- Cu2NiF6 [C2/c]: ML-r2SCAN+U effective mass of a hole (m*h) 13.1 m_0
- triclinic C12H11IN2O [No. 2]: ML-r2SCAN+rVV10, without spin-orbit coupling, averaged at 300 K, over all directions average hole effective mass 6.8 m_0